ML-r²SCAN predicts that the (112) surface of ZnMoO4 (space group I-4) has a surface energy γ of 0.36 J/m².